RbSr6In13Te2As16 (space group P21)
functional: ML-DFT (r2SCAN)
remark: without LO-TO splitting
highest Γ-point phonon frequency: 227 cm-1

RuCu (space group No. 14)
functional: ML-DFT (r2SCAN)
plasma energy ħω_p: 4.42 eV

AuMgAg$_{6}$ (111) (space group No. 225)
functional: ML-DFT (r2SCAN)
surface energy γ: 0.91 J/m^2

K$_{2}$SeO$_{4}$ (space group No. 139)
functional: ML-hybrid DFT (HSE06)
predicted electronic band gap: 4.25 eV